Surrogate-model predictions:

Ra₃Co₂H₁₂ (011̄3) surface (P3̄m1, no. 164), from the bulk band edges
functional: ML-r²SCAN
ionization potential: 4.2 eV

La2CuScS5 (Cmc21), (110) surface, from the bulk band edges
functional: ML-r2SCAN+rVV10
ionization potential: 5.0 eV

Sn₂As₂S₅ (0001) surface (P3̄m1, no. 164), from the bulk band edges
functional: ML-HSE06
ionization potential: 5.5 eV

Be₂SeS (100) surface (I4̄2d, no. 122), from the bulk band edges
functional: ML-r²SCAN
ionization potential: 6.4 eV

CaCu₂O₄ (001) surface (I4₁/a, no. 88), from the bulk band edges
functional: ML-HSE06
ionization potential: 6.9 eV

ZnNiPt2O4 (F222), (103) surface, from the bulk band edges
functional: ML-HSE06
ionization potential: 5.8 eV

CuAg₃IrN₃O₁₂ (100) surface (P4₃32, no. 212), from the bulk band edges
functional: ML-r²SCAN
ionization potential: 6.1 eV

MnCaO₂ (112̄0) surface (R3̄m, no. 166), from the bulk band edges
functional: ML-r²SCAN
ionization potential: 3.5 eV